Calculated results with some random noise added

Q: What does approximate HSE06 give for a defect pair of a Si-for-Hf substitution and a Si-for-Hf substitution in HfO$_{2}$ (Pca2$_{1}$)?
A: The pairing energy (energy released on pairing) for Si$_{Hf}^{1-}$ + Si$_{Hf}^{1-}$ -> (Si$_{Hf}$-Si$_{Hf}$)$^{2-}$ is 1.59 eV.

Q: What does approximate HSE06 give for As on Si's site next to interstitial H in 4H-SiC (P63mc)?
A: The pairing energy (energy released on pairing) for neutral defects is 2.55 eV.

Task: estimate the approximate HSE06 result for a defect pair of an As-for-N substitution and a C-for-N substitution in wurtzite GaN.
Answer: pairing energy (energy released on pairing) for As$_{N}^{0}$ + C$_{N}^{0}$ -> (As$_{N}$-C$_{N}$)$^{0}$ 0.71 eV

Q: What does approximate HSE06 give for a defect pair of a Si-for-Ga substitution and a Ga vacancy defect in zinc-blende GaAs (F$\bar{4}$3m) (remark: v_Ga can rearrange into a lower defect)?
A: The pairing energy (energy released on pairing) for neutral defects is 1.77 eV.